compound, space group, method, result
AgNaO, "R3m, #160", "ML-HSE06, on the structure from r2SCAN+rVV10", HSE06 electronic dielectric constant 3.98
Ra2RbS4Zn, "P212121, #19", ML-DFT (r2SCAN), high-frequency dielectric constant ε_∞ (r2SCAN) 4.58
HgTe7Zn6, "R3, #146", ML-DFT (r2SCAN), high-frequency dielectric constant ε_∞ (r2SCAN) 8.3
RbMnTl2Co3CuF18, P21, ML-r2SCAN+U and HSE06, optical permittivity ε_opt 2.74
Nd2O6Se, "P212121, #19", ML-DFT (r2SCAN), optical permittivity ε_opt 3.89
Al2O9Te2, "R-3c, #167", ML-DFT (r2SCAN), high-frequency dielectric constant ε_∞ (r2SCAN) 3.84
Sr6Y2W3O18, R-3m, ML-DFT (r2SCAN), optical permittivity ε_opt 4.21
AsInSeZn, "Pca21, #29", ML-hybrid DFT (HSE06), optical permittivity ε_opt 8.2
As2NaO8Ta, "C2/m, #12", ML-hybrid DFT (HSE06), optical permittivity ε_opt 3.04
NaZn2H5, Pnma, ML-DFT (r2SCAN), high-frequency dielectric constant ε_∞ (r2SCAN) 3.51
As4S15Sr9, "R3m, #160", ML-hybrid DFT (HSE06), optical permittivity ε_opt 4.80
BaFeGe4O10, P4/ncc, ML-r2SCAN+U and HSE06, optical permittivity ε_opt 3.05
Mg31O32Zn, "Pm-3m, #221", "ML-HSE06, on the structure from r2SCAN", HSE06 electronic dielectric constant 2.96
Cu6O8TaU, "P-42m, #111", ML-r2SCAN+U and HSE06, optical permittivity ε_opt 5.07
Ag3Sc3TiSe8, R-3m, ML-r2SCANh, optical permittivity ε_opt 9.4
AlCrO6Sb, "P42nm, #102", ML-r2SCAN+U and HSE06, optical permittivity ε_opt 4.99
triclinic BiO4Ta, -, ML-DFT (r2SCAN), optical permittivity ε_opt 5.54
H8Rb2Zn3, "P21/c, #14", ML-DFT (r2SCAN), high-frequency dielectric constant ε_∞ (r2SCAN) 3.00
InSbS, Cm, ML-hybrid DFT (HSE06), optical permittivity ε_opt 9.2
Bi4KNaS7, "P-62m, #189", ML-DFT (r2SCAN), optical permittivity ε_opt 8.8
Ba3CuO9P2, "C2/m, #12", ML-hybrid DFT (HSE06), optical permittivity ε_opt 3.05
RbS2Sc, "P63/mmc, #194", ML-hybrid DFT (HSE06), optical permittivity ε_opt 4.87
B2BeCaO5, "C2, #5", ML-DFT (r2SCAN), optical permittivity ε_opt 2.86
KNaNbO5Pr, "P4/nmm, #129", ML-DFT (r2SCAN), optical permittivity ε_opt 3.35
In2PtS11Sb2Si, "Fdd2, #43", ML-hybrid DFT (HSE06), optical permittivity ε_opt 6.73
ordered K0.25Rb2Li0.75NbS4, "P21, #4", ML-r2SCAN and r2SCAN+rVV10, optical permittivity ε_opt 3.61
As2O12TiZn3Zr2, "P-1, #2", ML-DFT (r2SCAN), optical permittivity ε_opt 4.45
YGaTe2, R-3m, ML-DFT (r2SCAN), high-frequency dielectric constant ε_∞ (r2SCAN) 10.9
Ho2Te4O11, C2/c, ML-DFT (r2SCAN), optical permittivity ε_opt 4.41
AuCsHgSe4Sn, "C2, #5", ML-DFT (r2SCAN), high-frequency dielectric constant ε_∞ (r2SCAN) 6.09
C12H22N4O2, "Fdd2, #43", ML-DFT (r2SCAN), optical permittivity ε_opt 2.56
Ga2(SeO3)3, P63/m, ML-DFT (r2SCAN), high-frequency dielectric constant ε_∞ (r2SCAN) 3.30